Rough figures, taken from calculations and perturbed at random.

Next is the KTa$_x$Sb$_{1-x}$O$_3$ (x = 0.25)/Sr$_{0.5}$Pb$_{0.5}$Zr$_{0.5}$Hf$_{0.5}$O$_3$ interface, strained to BaSn$_{0.25}$Ti$_{0.75}$O$_3$ (001), where approximate dielectric-dependent hybrid with spin–orbit coupling puts the hole barrier from the first layer into the second at about -1.5 eV.
The hole barrier from the first layer into the second that approximate dielectric-dependent hybrid with spin–orbit coupling assigns to β-Al0.5In0.25Ga1.25O3/β-Al0.75In0.25GaO3 on β-Ga2O3(001) (remark: this method failed a lab check: barrier for holes) is 0.0 eV.
For the Zn$_x$Cd$_{1-x}$Se (x = 0.375)/MgSe interface, strained to InP (001), approximate HSE06 with spin–orbit coupling gives the hole barrier from the first layer into the second as 0.9 eV.
Going by approximate HSE06 with spin–orbit coupling, the hole barrier from the first layer into the second for the In$_x$Ga$_{1-x}$Sb (x = 0.4375)/In$_x$Al$_{1-x}$Sb (x = 0.3125) interface, strained to In$_{0.4375}$Ga$_{0.5625}$Sb (001) should be about 0.31 eV.
The hole barrier from the first layer into the second that approximate HSE06 with spin–orbit coupling assigns to the GaSb/Al$_x$Ga$_{1-x}$Sb (x = 0.625) interface, strained to Al$_{0.875}$Ga$_{0.125}$Sb (110) is 0.4 eV.
The hole barrier from the first layer into the second obtained with approximate HSE06 with spin–orbit coupling for the Ge/Si$_{1-x}$Ge$_x$ (x = 0.34375) interface, strained to Si$_{0.5}$Ge$_{0.5}$ (001) is 0.56 eV.
Applied to In0.3125Ga0.6875P/GaAs0.5625P0.4375 on GaAs(001), approximate HSE06 with spin–orbit coupling gives the hole barrier from the first layer into the second as -0.26 eV.
Within approximate HSE06 with spin–orbit coupling, the hole barrier from the first layer into the second for In0.4375Al0.4375Ga0.125Sb/GaSb on GaSb(001) comes to -0.2 eV.
Within approximate HSE06 with spin–orbit coupling, the hole barrier from the first layer into the second for the Cd$_x$Mg$_{1-x}$S (x = 0.625)/Zn$_x$Cd$_{1-x}$Se (x = 0.625) interface, strained to ZnS$_{0.3125}$Te$_{0.6875}$ (110) comes to about -0.97 eV.
Q: What is the approximate dielectric-dependent hybrid with spin–orbit coupling hole barrier from the first layer into the second for the SrSnO$_3$/KTa$_x$Nb$_{1-x}$O$_3$ (x = 0.25) interface, strained to KTa$_{0.25}$Nb$_{0.75}$O$_3$ (001)? A: -0.8 eV.
If approximate HSE06 with spin–orbit coupling is used for the AlAs/In$_x$Ga$_{1-x}$P (x = 0.4375) interface, strained to GaAs (001), the resulting hole barrier from the first layer into the second is -0.1 eV.
The approximate HSE06 with spin–orbit coupling prediction for the hole barrier from the first layer into the second of the GaN/Al$_x$Ga$_{1-x}$N (x = 0.125) interface, strained to GaN (10$\bar{1}$0) (remark: this method failed a lab check: barrier for holes) is 0.32 eV.
According to approximate dielectric-dependent hybrid with spin–orbit coupling, the hole barrier from the first layer into the second for the KSbO$_3$/Sr$_x$Ca$_{1-x}$TiO$_3$ (x = 0.5) interface, strained to Sr$_{0.5}$Ca$_{0.5}$TiO$_3$ (001) equals -0.95 eV.
Turning to the AlAs$_{1-x}$Sb$_x$ (x = 0.3125)/AlAs interface, strained to AlAs$_{0.6875}$Sb$_{0.3125}$ (001), the approximate HSE06 with spin–orbit coupling hole barrier from the first layer into the second amounts to 0.2 eV.
Question: For In0.625Ga0.375As/AlAs0.6875Sb0.3125 on InP(001), what is the hole barrier from the first layer into the second in approximate HSE06 with spin–orbit coupling? Answer: about 0.2 eV.
